| crystal | functional | electron barrier [eV] |
|---|---|---|
| Os (0001)/BeAl2O4 (101) stack | ML-r2SCAN+rVV10 with HSE06 band edges | 4.8 |
| Cr(110) on LiF(001) (rock salt structure) | ML-r2SCAN+rVV10 with HSE06 band edges | 5.6 |
| Cu (001)/CaTiO3 (001) stack | ML-r2SCAN+rVV10 with HSE06 band edges | 0.2 |
| Co(0001) on In2O3(0001) (corundum structure) | ML-r2SCAN+rVV10 with HSE06 band edges | -0.3 |
| Mg (0001)/TiO2-terminated BaTiO3 (001) stack | ML-r2SCAN+rVV10 with HSE06 band edges | -0.2 |
| In (101)/KCl (001) stack | ML-r2SCAN+rVV10 with HSE06 band edges | 2.7 |
| Co (0001)/ZnF2 (100) stack | ML-r2SCAN+rVV10 with HSE06 band edges | 1.9 |
| Ir (111)/GaN (10−10) stack | ML-r2SCAN+rVV10 with HSE06 band edges | 1.7 |
| Al3Sc (111)/tetragonal zirconia-structured ZrO2 (001) stack | ML-r2SCAN+rVV10 with HSE06 band edges | 1.0 |
| Cr (110)/Pb-terminated PbTiO3 (100) stack | ML-r2SCAN+rVV10 with HSE06 band edges | 0.6 |
| Sc (0001)/LiTaO3 (10−10) stack | ML-r2SCAN+rVV10 with HSE06 band edges | 0.6 |
| Fe (110)/AlN (11−20) stack | ML-r2SCAN+rVV10 with HSE06 band edges | 2.8 |